Properties predicted by machine learning for known or invented materials (not simulated directly):

Sr3MgPtS6 (strontium magnesium platinum sulfide) (#167), neutral vacant magnesium site (Va(Mg)), Mg-rich chemical potentials | ML-r2SCAN meta-GGA | defect formation enthalpy ΔH_f 5.35 eV
Ti3NiAl2N (Fd-3m), neutral Al vacancy, Al-rich | ML-r2SCAN meta-GGA | defect formation enthalpy ΔH_f 3.31 eV
Nb5Cu9Se14 (niobium copper selenide) (#215), neutral vacant selenium site (Va(Se)), Se-rich chemical potentials | ML-r2SCAN+rVV10 | defect formation enthalpy ΔH_f 3.95 eV
Dy4GeP3 (#65), neutral vacant phosphorus site (Va(P)), P-rich chemical potentials | ML-r2SCAN+rVV10 | defect formation enthalpy ΔH_f 3.48 eV
Cs2LiSmPaSiS7 (Cmcm), neutral Li vacancy, Li-rich | ML-r2SCAN+rVV10 | defect formation enthalpy ΔH_f 2.05 eV
Ti2Mn2Al9CrC4 (P-6), neutral Mn vacancy, Mn-rich | ML-r2SCAN meta-GGA | defect formation enthalpy ΔH_f 1.66 eV
NaCuZrSe3 (sodium copper zirconium selenide) (#55), neutral vacant selenium site (Va(Se)), Se-rich chemical potentials | ML-r2SCAN+rVV10 | defect formation enthalpy ΔH_f 2.90 eV
Y3Fe4Co4N2 (yttrium iron cobalt nitride) (#12), neutral vacant nitrogen site (Va(N)), N-rich chemical potentials | ML-r2SCAN meta-GGA | defect formation enthalpy ΔH_f 2.47 eV
CrO8RbS2 (#147), neutral vacant sulfur site (Va(S)), S-rich chemical potentials | ML-r2SCAN+U | defect formation enthalpy ΔH_f 8.65 eV
Ni4MnO5 (nickel manganese oxide) (#166), neutral vacant oxygen site (Va(O)), O-rich chemical potentials | ML-r2SCAN+U | defect formation enthalpy ΔH_f 4.26 eV
Ba-Sc-Zn compound Ba2ScZn (#123), neutral vacant barium site (Va(Ba)), Ba-rich chemical potentials | ML-r2SCAN meta-GGA | defect formation enthalpy ΔH_f 1.16 eV
ScZn2Ge (scandium zinc germanide) (#123), neutral vacant germanium site (Va(Ge)), Ge-rich chemical potentials | ML-r2SCAN meta-GGA | defect formation enthalpy ΔH_f 1.81 eV
Sn5ON4 (P21212), neutral Sn vacancy, Sn-rich | ML-r2SCAN meta-GGA | defect formation enthalpy ΔH_f 2.18 eV
ThTi2N2 (thorium titanium nitride) (#166), neutral vacant nitrogen site (Va(N)), N-rich chemical potentials | ML-r2SCAN meta-GGA | defect formation enthalpy ΔH_f 4.22 eV
ordered Hf0.75Ti0.25O2 (#121), neutral vacant titanium site (Va(Ti)), Ti-rich chemical potentials | ML-r2SCAN meta-GGA | defect formation enthalpy ΔH_f 14.30 eV
La2PtN2 (lanthanum platinum nitride) (#139), neutral vacant lanthanum site (Va(La)), La-rich chemical potentials | ML-r2SCAN meta-GGA | defect formation enthalpy ΔH_f 6.10 eV